Surrogate-model predictions

| compound | functional | remark | result |
|---|---|---|---|
| In0.9375Al0.0625As/In0.25Ga0.75Sb on Al0.9375Ga0.0625Sb(001) | ML-HSE06 with spin–orbit coupling | this method failed a lab check | band offset VBM(In0.9375Al0.0625As) − VBM(In0.25Ga0.75Sb) -0.58 eV |
| Ge0.71875Si0.28125/Sn0.03125Si0.96875 heterojunction, pseudomorphic on Si0.75Ge0.25(001) | ML-HSE06 with spin–orbit coupling | this method failed a lab check | band offset VBM(Si0.28125Ge0.71875) − VBM(Si0.96875Sn0.03125) 0.59 eV |
| GaAs/Al0.375Ga0.625As on In0.5625Al0.4375As(001) | ML-HSE06 with spin–orbit coupling | this method failed a lab check | band offset VBM(GaAs) − VBM(Al0.375Ga0.625As) 0.21 eV |
| AlAs/In0.0625Al0.9375As0.0625Sb0.9375 on InP(001) | ML-HSE06 with spin–orbit coupling | this method failed a lab check | band offset VBM(AlAs) − VBM(In0.0625Al0.9375As0.0625Sb0.9375) -0.87 eV |
| Ga0.0625Al0.9375As/InP heterojunction, pseudomorphic on GaAs0.875P0.125(001) | ML-HSE06 with spin–orbit coupling | this method failed a lab check | band offset VBM(Al0.9375Ga0.0625As) − VBM(InP) -0.20 eV |
| In0.5Al0.3125Ga0.1875As/In0.8125Ga0.1875As0.1875P0.8125 on GaAs(001) | ML-HSE06 with spin–orbit coupling | this method failed a lab check | band offset VBM(In0.5Al0.3125Ga0.1875As) − VBM(In0.8125Ga0.1875As0.1875P0.8125) 0.22 eV |
| MgTe0.3125Se0.6875/In0.25Ga0.75As0.0625Sb0.9375 heterojunction, pseudomorphic on GaAs0.1875Sb0.8125(001) | ML-HSE06 with spin–orbit coupling | this method failed a lab check | band offset VBM(MgSe0.6875Te0.3125) − VBM(In0.25Ga0.75As0.0625Sb0.9375) -1.89 eV |
| Al0.125Ga0.875As/In0.625Ga0.375P on GaAs(001) | ML-HSE06 with spin–orbit coupling | this method failed a lab check | band offset VBM(Al0.125Ga0.875As) − VBM(In0.625Ga0.375P) 0.35 eV |
| GaAs0.4375Sb0.5625/Sn0.6875Ge0.3125 on In0.875Al0.125As(001) | ML-HSE06 with spin–orbit coupling | this method failed a lab check | band offset VBM(GaAs0.4375Sb0.5625) − VBM(Sn0.6875Ge0.3125) -0.22 eV |
| Ge0.84375Si0.15625/Mg0.125Zn0.875Se heterojunction, pseudomorphic on Si0.5Ge0.5(110) | ML-HSE06 with spin–orbit coupling | this method failed a lab check | band offset VBM(Si0.15625Ge0.84375) − VBM(Zn0.875Mg0.125Se) 1.55 eV |
| Ga0.75Al0.25N/Mg0.1875Cd0.1875Zn0.625O heterojunction, pseudomorphic on ZnO(10−10) | ML-HSE06 with spin–orbit coupling | this method failed a lab check | band offset VBM(Al0.25Ga0.75N) − VBM(Mg0.1875Cd0.1875Zn0.625O) -0.01 eV |
| In0.75Al0.1875Ga0.0625As0.75Sb0.25/Al0.5625Ga0.4375As0.375Sb0.625 heterojunction, pseudomorphic on GaP(001) | ML-HSE06 with spin–orbit coupling | this method failed a lab check | band offset VBM(In0.75Al0.1875Ga0.0625As0.75Sb0.25) − VBM(Al0.5625Ga0.4375As0.375Sb0.625) -0.02 eV |